formula	functional	remark	energy of formation ΔE_f [eV/atom]
amorphous P66Mg34 oxynitride with 39% N	ML-r2SCAN+rVV10	a learned potential made the glass	-1.95
non-crystalline Hf0.73Ga0.27O1.865	ML-r2SCAN+rVV10	a learned potential made the glass	-3.32
a-Al36Mo42W22	ML-r2SCAN	a learned potential made the glass	0.10
non-crystalline Ta0.82Lu0.18O2.32	ML-r2SCAN+rVV10	a learned potential made the glass	-3.16
non-crystalline Ta0.71Nb0.2La0.09O2.41	ML-r2SCAN+rVV10	a learned potential made the glass	-3.06
non-crystalline Ge27S53Te20	ML-r2SCAN+rVV10	a learned potential made the glass	-0.18
non-crystalline Si0.77La0.23OxNy (N/(N+O) = 0.07)	ML-r2SCAN+rVV10	a learned potential made the glass	-3.01
non-crystalline Sc0.52Si0.48O1.74	ML-r2SCAN+rVV10	a learned potential made the glass	-3.36
non-crystalline Zr0.85Ba0.15O1.85	ML-r2SCAN+rVV10	a learned potential made the glass	-3.63
non-crystalline Sn0.54Al0.19Ga0.15In0.12O1.77	ML-r2SCAN+rVV10	a learned potential made the glass	-2.03
non-crystalline As9Te91	ML-r2SCAN+rVV10	a learned potential made the glass	0.14
non-crystalline Ge20O41Si24Te15	ML-r2SCAN+rVV10	a learned potential made the glass	-1.45
non-crystalline Al0.94Ca0.06O1.47	ML-r2SCAN+rVV10	a learned potential made the glass	-3.24
amorphous Al55Zn22B15P8 oxide	ML-r2SCAN+rVV10	a learned potential made the glass	-2.74
non-crystalline Li0.35Zn0.33Si0.32O1.145	ML-r2SCAN+rVV10	a learned potential made the glass	-2.39
amorphous Si58Zn31Mg11 oxynitride with 23% N	ML-r2SCAN+rVV10	a learned potential made the glass	-2.20
amorphous Ta75Y21Si4 oxide	ML-r2SCAN+rVV10	a learned potential made the glass	-3.20
non-crystalline Si0.92Zr0.08OxNy (N/(N+O) = 0.42)	ML-r2SCAN+rVV10	a learned potential made the glass	-2.11
non-crystalline Si0.55Mg0.24Sr0.21O1.55	ML-r2SCAN+rVV10	a learned potential made the glass	-3.10
amorphous As35Te41Sn24	ML-r2SCAN+rVV10	a learned potential made the glass	0.03
amorphous Hf56Zr27Si17 oxide	ML-r2SCAN+rVV10	a learned potential made the glass	-3.57
non-crystalline Ta0.7Y0.23Sr0.07O2.165	ML-r2SCAN+rVV10	a learned potential made the glass	-3.25
non-crystalline As51Ge11Sb11Te27	ML-r2SCAN+rVV10	a learned potential made the glass	0.09
non-crystalline La0.61Ta0.22Si0.17O1.805	ML-r2SCAN+rVV10	a learned potential made the glass	-3.52
non-crystalline Si0.52B0.48 (2.513 g/cc)	ML-r2SCAN+rVV10	a learned potential made the glass	0.29
amorphous Sb54S31Te15	ML-r2SCAN+rVV10	a learned potential made the glass	-0.05
amorphous C36H36Si28 at 2.325 g/cm³	ML-r2SCAN+rVV10	a learned potential made the glass	0.01
non-crystalline Ge43Sb30Se27	ML-r2SCAN+rVV10	a learned potential made the glass	0.02
non-crystalline Y0.7Hf0.23Zr0.07OxNy (N/(N+O) = 0.39)	ML-r2SCAN+rVV10	a learned potential made the glass	-2.94
amorphous Si64Al21Zr15 oxynitride with 50% N	ML-r2SCAN+rVV10	a learned potential made the glass	-2.09
non-crystalline Ag9Te86W5	ML-r2SCAN+rVV10	a learned potential made the glass	0.10
amorphous N54H30Si9O7 at 1.690 g/cm³	ML-r2SCAN+rVV10	a learned potential made the glass	-0.58